Estimates, from a fitted model

Columns: ML-estimated bulk modulus B [GPa]; ML-estimated highest optical phonon frequency [cm⁻¹]; ML-estimated mean atomic volume [Å^3]
CoCeO3: 160, 600, 11.81
Tb0.85Ho0.15VO4: 130, 890, 13.56
Nd1.8Pr0.2O3: 140, 540, 16.11
Te4P2O11: 45, 1100, 14.33
BBrO: 12, 1600, 21.0
Yb0.73Sc0.27: 21, 160, 36.3
GdMn3V4O12: 190, 690, 10.41
Li2.24In1.38Ag0.304Cu0.076: 36, 360, 18.98